## LuAcTeO6 [P212121]
ML-HSE06 hybrid DFT results
predicted E_gap: 4.96 eV